hexagonal Zr3Pt2Se5O2 (11-20) in P6_3/m
functional: ML-BEEF-vdW, on RPBE's structures
OOH adsorption energy (BEEF-vdW): 3.14 eV

orthorhombic Ag2Ni2In (001) in Immm
functional: an ML model of the study of adsorption in HSE06+D4 (starting from r2SCAN's structures)
ΔE_ads(OH) at the HSE06-D4 level: 0.46 eV

tetragonal AgAl3As2Se2 (001) in P-4m2
functional: ML-RPBE
RPBE-calculated nitrogen adsorption energy ΔE_N*: 2.20 eV

orthorhombic Hf9InCo6 (103) in P2_12_12_1
functional: ML-r2SCAN
F adsorption energy (r2SCAN): -2.88 eV